ML-DFT-r2SCAN gives MnCo$_2$Pt (space group I$\bar{4}$m2, tetragonal) a plasma frequency of 4.8 eV.